Machine-learning estimates, not calculations

With ML-estimated r2SCAN+rVV10, we obtain for a cubic Mo3Si(110)/SiO2(100) [P41212] junction (remark: this method failed a lab check: work of separation) a work per unit area to separate the interface into two free surfaces of 3.1 J/m^2. Calculations on a SnSe(100) [Pnma]/tetragonal CdZnTe2(112) [zincblende (110)] junction with ML-estimated r2SCAN+rVV10 yield a work per unit area to separate the interface into two free surfaces of 0.27 J/m^2. Calculations on P63mc ZnO(11-20) on Pnma Ca2GeO4(010) with ML-estimated r2SCAN+rVV10 yield a work per unit area to separate the interface into two free surfaces of 1.24 J/m^2. With ML-estimated r2SCAN+rVV10, we obtain for a pyrite-type CuS2(110)/tetragonal Ba2Nb5O9(001) junction a work per unit area to separate the interface into two free surfaces of 1.6 J/m^2. With ML-estimated r2SCAN+rVV10, we obtain for a rock-salt InTe(100)/tetragonal ZnGa2Te4(100) junction (remark: this method failed a lab check: work of separation) a work per unit area to separate the interface into two free surfaces of 0.39 J/m^2. With ML-estimated r2SCAN+rVV10, we obtain for Pnma ThSe2(101) on R-3m KDyS2(10-14) a work per unit area to separate the interface into two free surfaces of 0.4 J/m^2. Calculations on Ru(0001) on C(0001) (graphite structure) with ML-estimated r2SCAN+rVV10 (remark: this method failed its lab check) yield a reversible work per unit area to separate the interface into two free surfaces of 0.78 J/m^2. Calculations on an orthorhombic Cs2P3(111)/antifluorite Na2Te(111) junction with ML-estimated r2SCAN+rVV10 yield a work per unit area to separate the interface into two free surfaces of 0.26 J/m^2. Calculations on the Tl(0001)/tetragonal zirconia-structured HfO2(101) interface with ML-estimated r2SCAN+rVV10 (remark: this method failed a lab check: a work of adhesion's change between two substrates) yield a reversible work per unit area to separate the interface into two free surfaces of 0.52 J/m^2. With ML-estimated r2SCAN+rVV10, we obtain for the CuPd(110)/MoSi-terminated Mo3Si(001) interface (remark: this method has passed no lab check, and failed one on pairs that react) a reversible work per unit area to separate the interface into two free surfaces of 3.92 J/m^2. With ML-estimated r2SCAN+rVV10, we obtain for a CsCl-type PrHg(110)/β′-TaRu(110) junction a work per unit area to separate the interface into two free surfaces of 2.82 J/m^2. Calculations on a cubic LaPb3(100)/cubic BeS(100) junction with ML-estimated r2SCAN+rVV10 (remark: this method failed a lab check: work of separation) yield a work per unit area to separate the interface into two free surfaces of 1.13 J/m^2.